Values estimated by a neural network (not simulated directly).

We ran ML-r²SCAN+rVV10 on amorphous Si55H22B17N6 at 2.027 g/cm³ (remark: a learned potential made the glass; the potential biases the coordination) and found that its average CN is 4.1. We ran ML-r²SCAN+rVV10 on amorphous Al84H16 at 2.149 g/cm³ (remark: a learned potential made the glass; the potential biases the coordination) and found that its average CN is 5.7.